# Neural-network predictions for possibly hypothetical materials (not first-principles results)

## potassium molybdate (C2/m)
ML-r²SCAN results
ε(0): 7

## solid solution of arsenic in tungsten at a temperature of 800 K
ML-r²SCAN results
grain-boundary segregation free energy ΔG_seg: -1.8 eV

## (110) TiTaC2 surface (P42/mmc)
ML-r²SCAN results
work function Φ: 3.7 eV

## a-La0.5Ti0.5O1.07N0.46–AlGaAs2 interface
ML-r2SCAN with hybrid band edges results
remark: a learned potential made the glass; this method failed a lab check
conduction-band offset ΔEc (La0.5Ti0.5O1.07N0.46 relative to AlGaAs2): 0.5 eV

## EuMg2OsH8 (P-3m1)
ML-r²SCAN results
optical dielectric constant: 5.0

## carbon (P63/mmc), Zr in dilute solid solution
ML-r2SCAN+rVV10 results
enthalpy of dissolution of the solute from its elemental form: 5.1 eV

## ordered Al0.5Ga0.5P (P-4m2), V(Al) migration, ion charge: 3, path: the easiest
ML-r2SCAN on a learned potential's paths results
diffusion energy barrier: 1.9 eV

## NaFe3Al6Si6O21(TlO3)3F (R3m), F interstitial migration, ion charge: -1, path: the easiest
ML-r2SCAN+U on a learned potential's paths results
diffusion energy barrier: 1.5 eV

## PbSn2S6 (P-31m), V(S)^0, S-rich chemical potentials
ML-r2SCAN+rVV10 results
formation energy E_f: 1.2 eV

## Ba2CuLa6Al (P-1)
ML-r²SCAN results
rigidity modulus: 11 GPa

## Mo5Si3/AlSb(110) Schottky contact
ML-r2SCAN with HSE06 band edges results
remark: this method failed a lab check
barrier height ΦBn: 0.9 eV

## AuCu3/ZnSe(110) Schottky contact
ML-r²SCAN results
interfacial energy: 1.1 J m⁻²

## Ca3Al2Si3O12 (Ia-3d), Cr(Al)
ML-HSE06 results
remark: further charges may be stable
E(1+/0) - E_VBM: 1.3 eV

## melt-quenched amorphous cobalt-niobium (91 at.% Co and 9 at.% Nb)
ML-r²SCAN results
remark: a learned potential made the glass
E_form: 0.1 eV/atom

## glassy Si23Y13.7Al2.3O42.7N18.3
an ML model of a learned potential results
specific mass: 3.7 g/cm^3

## a-BeO0.61Ba0.26–SiGe interface
ML-r2SCAN with hybrid band edges results
remark: a learned potential made the glass; this method failed a lab check
conduction-band offset ΔEc (Be1O0.61Ba0.26 relative to SiGe): 2.1 eV

## Hg3Zn4Se7 (P63), (10-10) surface, from the bulk band edges
ML-HSE06 results
valence band maximum below the vacuum level: 6.0 eV

## Zr2Sc3Sb5Se9S6 (C2/c)
ML-r²SCAN results
bulk modulus: 26 GPa

## AlAsSb (Sb fraction 0.3125)/MgSSe (Se fraction 0.6875) heterojunction, coherently strained to (001)-oriented InP
ML-HSE06 with spin–orbit coupling results
remark: this method failed a lab check
ΔEv (AlAs0.6875Sb0.3125 relative to MgS0.3125Se0.6875): 2.1 eV

## Ba3MgNb2O9(0001)/RbCl(100)
ML-r2SCAN+rVV10 results
remark: this method failed a lab check
work of separation W_sep: 0.7 J m⁻²

## Ca4HfO6 (R-3c), V(Ca) migration, ion charge: 2, path: the easiest
ML-r2SCAN on a learned potential's paths results
diffusion energy barrier: 1.4 eV

## glassy germanium-arsenic-tellurium-sulfur (23 at.% Ge, 33 at.% As, 7 at.% Te and 37 at.% S)
ML-r2SCAN+rVV10 results
remark: a learned potential made the glass
E_form: -0.1 eV/atom

## ZnAl26N27 (F-43m)
ML-r²SCAN results
rigidity modulus: 118 GPa

## glassy W-Hf-Si-O (cation ratio W:Hf:Si = 52:41:7)
ML-r2SCAN+rVV10 results
remark: a learned potential made the glass
gravimetric density: 6.3 g/cm^3